Surrogate-model predictions

surrogate r2SCAN+rVV10 run on Au(001) on CaO(110) (remark: this method failed a lab check: a work of adhesion's change between two substrates) finished: interfacial cleavage energy = 1.31 J m⁻²
surrogate r2SCAN+rVV10 run on Pm-3m Ba3SnO(111) on Fd-3m Si(111) (remark: this method failed a lab check: work of separation) finished: work of separation (WoS) = 2.26 J m⁻²
surrogate r2SCAN+rVV10 run on NbGa3(001)/MoB2(10-14) interface finished: work of separation (WoS) = 3.15 J m⁻²
surrogate r2SCAN+rVV10 run on Cs(110)/tetragonal PbTiO3(210) interface (remark: this method failed a lab check: work of separation) finished: work of separation (WoS) = 1.16 J m⁻²
surrogate r2SCAN+rVV10 run on ZnPtF6(01-12)/Sr3SiO5(110) interface finished: work of separation (WoS) = 1.31 J m⁻²
surrogate r2SCAN+rVV10 run on YTaO4(001)/AlN(11-20) interface finished: work of separation (WoS) = 2.94 J m⁻²
surrogate r2SCAN+rVV10 run on Rb2Te(111)/KCuO2(010) interface finished: work of separation (WoS) = 0.47 J m⁻²
surrogate r2SCAN+rVV10 run on Pt3Sn(111) on Mo-ended Mo3Si(110) (A15 structure) (remark: this method has passed no lab check, and failed one on pairs that react) finished: interfacial cleavage energy = 3.96 J m⁻²
surrogate r2SCAN+rVV10 run on NbRu(110)/hexagonal MoS2(0001) interface (remark: this method failed a lab check: work of separation) finished: work of separation (WoS) = 1.77 J m⁻²
surrogate r2SCAN+rVV10 run on Ca(111)/NbAs(101) interface finished: work of separation (WoS) = 2.49 J m⁻²
surrogate r2SCAN+rVV10 run on CuTe(001)/ThTe(110) interface finished: work of separation (WoS) = 1.11 J m⁻²
surrogate r2SCAN+rVV10 run on Sr(001) on MgTiO3(10−14) (remark: this method failed a lab check: a work of adhesion's change between two substrates) finished: interfacial cleavage energy = 0.99 J m⁻²
surrogate r2SCAN+rVV10 run on La(001) on Nb2C(01−12) (remark: this method has passed no lab check, and failed one on pairs that react) finished: interfacial cleavage energy = 2.73 J m⁻²
surrogate r2SCAN+rVV10 run on ScS(100)/NbGa3(101) interface finished: work of separation (WoS) = 1.39 J m⁻²
surrogate r2SCAN+rVV10 run on Fm-3m TaN(100) on Pm-3m Ba3SnO(110) finished: work of separation (WoS) = 0.68 J m⁻²
surrogate r2SCAN+rVV10 run on W2B(001)/Pt2Si(100) interface finished: work of separation (WoS) = 4.74 J m⁻²
surrogate r2SCAN+rVV10 run on ZrTe2(0001)/ZnSiO3(110) interface (remark: this method failed a lab check: work of separation) finished: work of separation (WoS) = 0.3 J m⁻²
surrogate r2SCAN+rVV10 run on LuIr2(100)/MgIn2S4(100) interface (remark: this method failed a lab check: work of separation) finished: work of separation (WoS) = 2.6 J m⁻²
surrogate r2SCAN+rVV10 run on Rh(111) on PdSi(011) (remark: this method has passed no lab check, and failed one on pairs that react) finished: interfacial cleavage energy = 3.92 J m⁻²
surrogate r2SCAN+rVV10 run on Im-3m Cr(100) on I-42d AgInSe2(110) (remark: this method failed a lab check: work of separation) finished: work of separation (WoS) = 1.81 J m⁻²
surrogate r2SCAN+rVV10 run on MnPt(101)/KCl(100) interface (remark: this method failed a lab check: work of separation) finished: work of separation (WoS) = 0.51 J m⁻²
surrogate r2SCAN+rVV10 run on CsCl(110)/ZnCr2O4(100) interface finished: work of separation (WoS) = 0.7 J m⁻²
surrogate r2SCAN+rVV10 run on MgAu(111)/MnIr(101) interface finished: work of separation (WoS) = 2.65 J m⁻²
surrogate r2SCAN+rVV10 run on W5Si3(100)/ZrTe2(0001) interface finished: work of separation (WoS) = 1.18 J m⁻²